Surrogate-model predictions

Compound & Case & Functional & Remark & Result \\
\hline
4H-SiC & Mg on Si's site next to interstitial Li & estimated HSE06 & shallow levels aren't counted & CBM-referenced depth of ε(0/-1) 2.46 eV \\
monoclinic HfO2 & complex of the Y-on-Hf substitution and an extra Be atom between lattice sites at nearest-neighbour separation & ML-estimated HSE06 & - & defect-pair binding energy for Y_Hf(-1) + Be_i(0) → Y_Hf–Be_i(-1) 0.16 eV \\